Estimated by a model fitted to DFT

Q: What does ML-estimated r2SCAN+rVV10 give for MAX-phase Zr₂InN(101̄0) covered by trigonal NiTe₂(0001)?
A: The interfacial work of separation is 1.26 J/m2.